Properties predicted by machine learning for possibly hypothetical materials (not calculations)

amorphous B71Zn29 oxide / ML-r2SCAN+rVV10 (remark: a learned potential made the glass) / formation energy: -2.29 eV per atom
amorphous Si39Zn26Zr26Ti9 oxide / ML-r2SCAN+rVV10 (remark: a learned potential made the glass) / formation energy: -2.91 eV per atom
a-HfZrAlOxNy (Hf:Zr:Al = 56:28:16, O:N = 75:25) / ML-r2SCAN+rVV10 (remark: a learned potential made the glass) / formation energy: -3.10 eV per atom
amorphous Al55Zr45 oxynitride with 16% N / ML-r2SCAN+rVV10 (remark: a learned potential made the glass) / formation energy: -3.08 eV per atom
a-Zr0.53Ta0.38Nb0.09O2.235 / ML-r2SCAN+rVV10 (remark: a learned potential made the glass) / formation energy: -3.33 eV per atom
a-Zr0.74Sr0.23La0.03O1.755 / ML-r2SCAN+rVV10 (remark: a learned potential made the glass) / formation energy: -3.61 eV per atom
amorphous Mo70Sn30 oxide / ML-r2SCAN+rVV10 (remark: a learned potential made the glass) / formation energy: -2.13 eV per atom
a-Sn0.81In0.19O1.91 / ML-r2SCAN+rVV10 (remark: a learned potential made the glass) / formation energy: -1.74 eV per atom
amorphous Sc58P34Ge8 oxide / ML-r2SCAN+rVV10 (remark: a learned potential made the glass) / formation energy: -3.17 eV per atom
a-Si0.63B0.22N0.15 (2.576 g/cm3) / ML-r2SCAN+rVV10 (remark: a learned potential made the glass) / formation energy: 0.01 eV per atom
a-Ge27S28Te45 / ML-r2SCAN+rVV10 (remark: a learned potential made the glass) / formation energy: -0.07 eV per atom
amorphous Zr16S37Te47 / ML-r2SCAN+rVV10 (remark: a learned potential made the glass) / formation energy: -0.38 eV per atom
a-Hf0.67Ti0.25Al0.08O1.96 / ML-r2SCAN+rVV10 (remark: a learned potential made the glass) / formation energy: -3.60 eV per atom
a-Ge0.63Sr0.37O1.63 / ML-r2SCAN+rVV10 (remark: a learned potential made the glass) / formation energy: -2.27 eV per atom
B15Co52Fe22Nb11 metallic glass / ML-r²SCAN (remark: a learned potential made the glass) / formation energy: 0.02 eV per atom
amorphous Al73B16P11 oxide / ML-r2SCAN+rVV10 (remark: a learned potential made the glass) / formation energy: -3.01 eV per atom
amorphous Si72Al28 oxynitride with 33% N / ML-r2SCAN+rVV10 (remark: a learned potential made the glass) / formation energy: -2.31 eV per atom
a-P0.52Ga0.28Sn0.2O2.12 / ML-r2SCAN+rVV10 (remark: a learned potential made the glass) / formation energy: -2.18 eV per atom
a-Hf0.67Ba0.18Lu0.15O1.745 / ML-r2SCAN+rVV10 (remark: a learned potential made the glass) / formation energy: -3.69 eV per atom
a-Ta0.75Zr0.23Nb0.02O2.385 / ML-r2SCAN+rVV10 (remark: a learned potential made the glass) / formation energy: -3.15 eV per atom
a-H32Hf68 (1.683 g/cm3) / ML-r2SCAN+rVV10 (remark: a learned potential made the glass) / formation energy: -0.28 eV per atom
a-Ge31S41Sb9Se19 / ML-r2SCAN+rVV10 (remark: a learned potential made the glass) / formation energy: -0.22 eV per atom
W0.5Ir0.4Al0.1 metallic glass / ML-r²SCAN (remark: a learned potential made the glass) / formation energy: 0.00 eV per atom
amorphous Y90Te10 oxide / ML-r2SCAN+rVV10 (remark: a learned potential made the glass) / formation energy: -3.55 eV per atom
a-Ga27In33Se18Te22 / ML-r2SCAN+rVV10 (remark: a learned potential made the glass) / formation energy: -0.30 eV per atom
Fe79Ni15Si6 metallic glass / ML-r²SCAN (remark: a learned potential made the glass) / formation energy: 0.04 eV per atom
amorphous Si82Mg18 oxynitride with 13% N / ML-r2SCAN+rVV10 (remark: a learned potential made the glass) / formation energy: -2.67 eV per atom
amorphous Ga57Zn43 oxide / ML-r2SCAN+rVV10 (remark: a learned potential made the glass) / formation energy: -1.83 eV per atom
a-LaAlOxNy (La:Al = 69:31, O:N = 76:24) / ML-r2SCAN+rVV10 (remark: a learned potential made the glass) / formation energy: -3.01 eV per atom
amorphous B52Fe48 oxynitride with 28% N / ML-r2SCAN+rVV10 (remark: a learned potential made the glass) / formation energy: -1.77 eV per atom
B33Fe55Ti12 metallic glass / ML-r²SCAN (remark: a learned potential made the glass) / formation energy: -0.12 eV per atom
a-Zn0.64Ga0.18Hf0.18O1.27 / ML-r2SCAN+rVV10 (remark: a learned potential made the glass) / formation energy: -2.14 eV per atom